Estimated by a model fitted to DFT

[estimated r2SCAN+rVV10] ZnSe(110) with a TiAl(110) overlayer (remark: this method failed a lab check: work of separation): W_sep = 1.3 J/m²
[estimated r2SCAN+rVV10] Cmce Bi2TeO6(010) on P-43m Cu3VS4(100): W_sep = 0.8 J/m²
[estimated r2SCAN+rVV10] Im-3m Cr(100) on P6/mmm ThNi2(10-11): W_sep = 3 J/m²
[estimated r2SCAN+rVV10] Cu2ZnGeS4(110) with a NbRuSb(110) overlayer: W_sep = 1.6 J/m²
[estimated r2SCAN+rVV10] Sr2ZnN2(001) with a ZrGe2(001) overlayer (remark: this method failed a lab check: work of separation): W_sep = 1.5 J/m²
[estimated r2SCAN+rVV10] Li(111) with a CuAu3(111) overlayer: W_sep = 2.4 J/m²
[estimated r2SCAN+rVV10] Ta(110) on Al-ended Ta2AlC(0001) (211 MAX structure) (remark: this method has passed no lab check, and failed one on pairs that react): W_sep = 4.4 J/m²
[estimated r2SCAN+rVV10] CuAu3(111) with a TaSi2(0001) overlayer: W_sep = 3 J/m²
[estimated r2SCAN+rVV10] Nb3Ge(100) with an YSi(010) overlayer: W_sep = 2.5 J/m²
[estimated r2SCAN+rVV10] RuAs2(101) with a V8N(100) overlayer (remark: this method failed a lab check: work of separation): W_sep = 4.3 J/m²
[estimated r2SCAN+rVV10] P63/mmc Co(0001) on Im-3m V(111): W_sep = 4.7 J/m²
[estimated r2SCAN+rVV10] PtTe(0001) with a Pt2B(0001) overlayer: W_sep = 2 J/m²
[estimated r2SCAN+rVV10] Sc2C(10-10) with a LaPb3(100) overlayer: W_sep = 1.7 J/m²
[estimated r2SCAN+rVV10] BaO(100) with an YI3(0001) overlayer: W_sep = 0.2 J/m²
[estimated r2SCAN+rVV10] Fd-3m HfW2(100) on P63/mmc Nb4AlC3(0001): W_sep = 4.7 J/m²
[estimated r2SCAN+rVV10] hexagonal YSi2(11-20) with a PdGe(111) overlayer: W_sep = 2.1 J/m²
[estimated r2SCAN+rVV10] I4/mcm Mo5Si3(110) on P63/mmc Cr2AlC(0001): W_sep = 5.1 J/m²
[estimated r2SCAN+rVV10] P(010) with a Nb4N5(100) overlayer (remark: this method failed a lab check: work of separation): W_sep = 1 J/m²
[estimated r2SCAN+rVV10] GdGaO3(001) with a BaSrTi2O6(100) [perovskite (110)] overlayer: W_sep = 3.1 J/m²
[estimated r2SCAN+rVV10] Mo3Ge(110) with a Co2MnSi(110) overlayer: W_sep = 4.4 J/m²
[estimated r2SCAN+rVV10] Mo(110) with a Ni3N(10-11) overlayer: W_sep = 4.8 J/m²
[estimated r2SCAN+rVV10] Pnma Pt3Ge2(100) on Pm-3n Mo3Si(110): W_sep = 4.2 J/m²
[estimated r2SCAN+rVV10] GdAlO3(110) with a PdCoO2(0001) overlayer (remark: this method failed a lab check: work of separation): W_sep = 2.3 J/m²
[estimated r2SCAN+rVV10] Pm-3m YAg(111) on I-42d AgGaS2(101) (remark: this method failed a lab check: work of separation): W_sep = 2.6 J/m²
[estimated r2SCAN+rVV10] KAuO2(010) with a MgSiAs2(101) overlayer: W_sep = 0.5 J/m²
[estimated r2SCAN+rVV10] Nb3B4(101) with a TbZn(110) overlayer: W_sep = 3.5 J/m²
[estimated r2SCAN+rVV10] Sb2Se3(100) with an As2Te3(001) overlayer: W_sep = 0.2 J/m²
[estimated r2SCAN+rVV10] Cu2CdSnS4(001) with a WO3(001) overlayer: W_sep = 0.4 J/m²
[estimated r2SCAN+rVV10] ZnSb2O6(100) with an Ag2GeS3(110) overlayer: W_sep = 0.9 J/m²
[estimated r2SCAN+rVV10] Nb(110) with a Zr3Al3C5(0001) overlayer: W_sep = 3.1 J/m²
[estimated r2SCAN+rVV10] NaF(100) with a CuSe2(101) overlayer (remark: this method failed a lab check: work of separation): W_sep = 0.2 J/m²
[estimated r2SCAN+rVV10] La(001)/tugarinovite-type WO2(100) interface (remark: this method has passed no lab check, and failed one on pairs that react): W_sep = 2.5 J/m²